Estimates, from a fitted model

For each compound: ML-estimated band gap energy [electron volts]; ML-estimated Debye θ [kelvin]; ML-estimated thermal conductivity κ [W/(m K)]; ML-estimated formation enthalpy [eV/atom]
CuO0.952S0.98N0.952Br0.02: 2.4 250 1.80 -0.15
KAg₂Sb (potassium silver antimonide): 0.77 150 2.43 -0.24
Ca₀.₉₅Sr₀.₀₅FeO₂.₅ (calcium strontium iron oxide): 2.1 490 5.8 -2.5
Ge₀.₀₂W₀.₉₈Se₂: 1.6 230 26.0 -0.63
Ge₀.₆₉Sn₀.₃₁Te: 0.52 190 1.07 -0.25
Sr₃Sn₄Bi₂Se₁₁ (strontium tin bismuth selenide): 1.0 190 0.487 -0.9
Pb₀.₆Ca₀.₄F₂ (lead calcium fluoride) (Fm3̄m): 6.0 280 1.30 -3.1
InHg₄As₁.₃₇Br₄.₆₃: 2.2 120 0.348 -0.54
Ba5CaTe6: 3.0 170 2.22 -2.0
DyH₂NO₅: 4.6 360 1.52 -1.6
Pr2Pt2O0.7Se6.3: 0.79 210 1.50 -1.2
CaZn₂As₂O₈: 4.5 350 1.95 -2.0
KPb₀.₀₈Mg₀.₉₂P₃O₉: 6.7 490 2.08 -2.6
Cu0.9Na1.1ZnSnSe4: 1.3 200 1.11 -0.68
Te2Sb: 0.32 160 6.0 -0.08
Al0.33Ga0.67N (P63mc): 4.1 690 34.0 -1.0
Al₄Cu₂Te₇ (aluminum copper telluride): 2.1 220 4.32 -0.52
In1.91Sn0.09O3: 3.7 420 7.2 -1.9
Nd₀.₁₉Eu₀.₈₁Pt₃S₄ (neodymium europium platinum sulfide): 0.9 230 2.56 -0.9
P₀.₄As₀.₆: 0.21 260 9.1 -0.02
In₀.₂₇Ga₀.₇₃As₀.₇P₀.₃: 1.5 320 6.5 -0.42
Rb₀.₀₆Cs₁.₉₄Hg₃Sn₂S₈: 2.6 150 0.467 -0.67
Rb2HfO2Se (Imm2): 3.2 220 1.20 -2.4
Ru₂O₄N₄Se₃: 1.7 220 4.50 -0.17
NiRh₂O₄ (nickel rhodium oxide): 1.8 370 7.5 -1.0
Cs₁.₈Rb₀.₂SrSe₂S₆: 2.3 170 0.57 -0.9
Cs3FeHg3Cl11: 2.8 130 0.422 -1.4
CeP₀.₇₅As₀.₂₅Se: 0.73 260 1.36 -1.7
Tl₁.₈₈K₀.₁₂O₃ (thallium potassium oxide): 2.3 250 2.58 -0.9
EuAl2Te4: 1.9 180 1.13 -1.0
Ba₂YbInSe₅ (barium ytterbium indium selenide): 2.0 200 0.84 -1.8
Cs2AgBiBr1.64I4.36 (Fm-3m): 2.0 120 0.283 -1.0